Estimated by a model fitted to DFT

We ran estimated HSE06 on the nearest-neighbour pair of a single P atom replacing Si and Sc substituting for Si in alpha-quartz SiO2 (P3221) and found that its binding energy of the neutral pair is 6.52 eV.

We ran ML-estimated HSE06 on an As atom occupying a Hf site paired with a Ni interstitial in monoclinic HfO2 and found that its binding energy (positive if they attract) (As_Hf(-1) + Ni_i(+1) → As_Hf–Ni_i(0)) is 1.17 eV.